crystal & theory & n-type barrier height [eV] \\
\hline
Li(110) in contact with rhombohedral trifluoride-structured AlF$_{3}$(01−12) & ML-r²SCAN+rVV10 with HSE06 band edges & 2.0 \\
Au(001) in contact with B-type pentoxide-structured Ta$_{2}$O$_{5}$(100) & ML-r²SCAN+rVV10 with HSE06 band edges & 0.8 \\
RuAl(110) in contact with BaO-terminated cubic perovskite-structured BaSnO$_{3}$(001) & ML-r²SCAN+rVV10 with HSE06 band edges & -0.4 \\
Mo(110) on V2O5(001) (shcherbinaite structure) & ML-r²SCAN+rVV10 with HSE06 band edges & 0.4 \\
W(110) in contact with paratellurite-structured TeO$_{2}$(101) & ML-r²SCAN+rVV10 with HSE06 band edges & 1.9 \\
Os(0001) in contact with BaO-terminated cubic perovskite-structured BaSnO$_{3}$(001) & ML-r²SCAN+rVV10 with HSE06 band edges & -0.1 \\
W(110) in contact with C(111) (diamond type) & ML-r²SCAN+rVV10 with HSE06 band edges & 4.1 \\
Ru(0001) on PbWO4(101) (scheelite structure) & ML-r²SCAN+rVV10 with HSE06 band edges & 1.8 \\
Pd(111) in contact with wurtzite-structured AlN(11−20) & ML-r²SCAN+rVV10 with HSE06 band edges & 3.4 \\
Pd(001) in contact with wurtzite-structured BeO(11−20) & ML-r²SCAN+rVV10 with HSE06 band edges & 5.6 \\
Sb(0001) in contact with Sn-terminated orthorhombic perovskite-structured CaSnO$_{3}$(010) & ML-r²SCAN+rVV10 with HSE06 band edges & 1.4 \\
Sn(100) in contact with C(001) (diamond type) & ML-r²SCAN+rVV10 with HSE06 band edges & 4.4 \\
Ta(110) on WO3(001) (monoclinic tungsten trioxide structure) & ML-r²SCAN+rVV10 with HSE06 band edges & 0.0 \\
Os(0001) in contact with rhombohedral perovskite-structured LaAlO$_{3}$(10−14) & ML-r²SCAN+rVV10 with HSE06 band edges & 1.9 \\
Cr(110) in contact with BaO-terminated cubic perovskite-structured BaTiO$_{3}$(001) & ML-r²SCAN+rVV10 with HSE06 band edges & 0.4 \\
In(101) in contact with pseudobrookite-structured Ta$_{3}$N$_{5}$(110) & ML-r²SCAN+rVV10 with HSE06 band edges & 0.2 \\